Output of a DFT surrogate for known or invented materials.

compound & space group & functional & predicted E_g [eV] \\
\hline
MgIn4Te2AsP4 & R3m & ML-HSE06 hybrid DFT & 0.0 \\
Hf7MnAg16F48 & I4/mmm & ML-HSE06 hybrid DFT & 2.1 \\
CsSrCl3 & Cmcm & ML-HSE06 hybrid DFT & 6.5 \\
NbIn2GaMoPdO11 & P3 & ML-HSE06 hybrid DFT & 2.6 \\
Na6Mg10Cu2Si3O21 & Amm2 & ML-PBE0 & 4.5 \\
K2AgNbSe4 & Fddd & ML-DD-RSH-CAM with spin-orbit coupling & 3.3 \\
KNaTiO3 & R-3m & ML-HSE06 hybrid DFT & 5.2 \\
MgAsO & Pnna & ML-HSE06 hybrid DFT & 1.0 \\
Nb5V7O30 & Pm & ML-HSE06 hybrid DFT & 3.0 \\
Mg2Be2Al2Te7 & C2 & ML-HSE06 hybrid DFT & 2.7 \\
Ag2In2TiTe4 & P4_2/mcm & ML-HSE06 hybrid DFT & 0.8 \\
MgF2·2H2O & C2/m & ML-HSE06 hybrid DFT & 7.9 \\